{"formula": "Cu₂MgSiTe₂S₂", "sg": "Fmm2", "case": "copper-site vacancy", "xc": "ML-HSE", "remark": "further charges may be stable", "(0/−) acceptor level above the valence band [eV]": 0.05}
{"formula": "interface between La₀.₇Al₀.₃O₁.₅ and GaN", "xc": "ML-r2SCAN with hybrid band edges", "remark": "a learned potential made the glass; this method failed a lab check", "electron tunneling barrier [eV]": 1.94}
{"formula": "corundum-type Co₂O₃", "case": "oxygen diffusing interstitially, path: the easiest", "xc": "ML-HSE06 on a learned potential's paths", "migration energy [eV]": 1.19}
{"formula": "Cs₂Cu₃HfF₁₂", "sg": "P2₁/m", "xc": "ML-r2SCAN+U", "predicted band gap [eV]": 3.00}
{"formula": "PtCu2Al6", "sg": "P-3m1", "xc": "ML-r²SCAN", "electrical resistivity at 300 K [uOhm cm]": 6.1}
{"formula": "La2OS2", "sg": "Pnma", "case": "(101) surface, from the bulk band edges", "xc": "ML-r2SCAN+rVV10", "E_vac − E_VBM [eV]": 5.83}
{"formula": "AuPd/SiO₂ interface", "xc": "ML-r²SCAN", "remark": "a learned potential made the glass; this method failed a lab check", "metal gate effective work function [eV]": 4.94}
{"formula": "RbClO₄", "sg": "I4₁/a", "xc": "ML-r²SCAN", "static relative permittivity": 4.98}